Surrogate-model predictions

At the ML-estimated r²SCAN+rVV10 level, a tetragonal TeO2 (110)/triclinic Bi4O7 (010) stack shows a work of separation of 1.35 J/m².